These calculated values have been blurred a little, so none is exact.

Entry for ruthenium-vacancy-assisted migration of ruthenium-site gallium in ruthenium metal: approximate r2SCAN vacancy formation energy E_f = 2.87 eV.
The separation work for Ga(111)/CaMg2N2(0001) (remark: this method failed a lab check: work of separation), according to approximate r2SCAN+rVV10, is about 1.2 J m⁻².
The approximate HSE06 prediction for the energy change on moving the impurity from bulk germanium to the interface of Si_Ge at the GaAs/Ge(110) heterointerface (sheet concentration of 1.46×10¹⁴ atoms/cm²) is 0.00 eV.
System: the (Li(Be) + Li(Be)) complex in bromellite (beryllia); functional: approximate HSE06; Eb (isolated defects minus complex) for (Li(Be)-Li(Be))[0] from Li(Be)[0] + Li(Be)[0]: about 0.6 eV.
Entry for substitutional Mn on the Ga or In site at the In0.25Ga0.75As/GaAs(001) heterointerface (sheet concentration of 1.56×10¹⁴ atoms/cm²): approximate r2SCAN energy change on moving the impurity from the interior of GaAs to the interior of In0.25Ga0.75As = about -0.4 eV.
Within approximate r2SCAN, the work of adhesion Wad for rigid separation for a crystalline NbTiN2 gate electrode on HfO2 (remark: a learned potential made the glass) comes to about 1.97 J m⁻².
At the approximate r2SCAN level, the E(d = 4.81 Å) − E(nearest pair) for q = 0 (lowest found) for the (Vac(O) + Ca(Zr)) complex in baddeleyite (zirconium oxide) is 0.8 eV.
Entry for BaSiO3(001)/GeS(100): approximate r2SCAN+rVV10 separation work = about 0.29 J m⁻².
If you need the conduction band lineup (FeP2 measured from TiS3) for FeP2(010) on a TiS3(001) substrate, approximate r2SCAN+rVV10 with HSE06 band edges gives 0.06 eV.
For Br as an interstitial at the interface of Si0.5Ge0.5 on Si(110) (1.19×10¹⁴ per cm²) (remark: another sort of site lies lower; the alloy is an ordered stand-in), we find the approximate HSE06 energy change on moving the impurity from bulk silicon to the interface to be about -0.10 eV.
According to approximate HSE06, the Eb (isolated defects minus complex) for neutral defects for Ca on Al's site next to La on Al's site in α-Al2O3 (R-3c) equals 0.64 eV.
Note that the approximate r2SCAN metastable (3+/4+) level relative to the valence band maximum for N on O's site next to interstitial H in InGaZnO4 (P2/m, an ordered alloy) is -0.58 eV.
